Y4La6IrPd39Al10 (Pmmm)
functional: ML-r2SCAN meta-GGA
rigidity modulus: 52 GPa

Ho3ScS4N4O8 (Cc)
functional: ML-r2SCAN meta-GGA
rigidity modulus: 43.2 GPa

Ti3MnBe2S12 (I4/mmm)
functional: ML-r²SCAN+rVV10
rigidity modulus: 33.4 GPa

Tl3Cd2Cl7 (Cm)
functional: ML-r²SCAN+rVV10
rigidity modulus: 9.4 GPa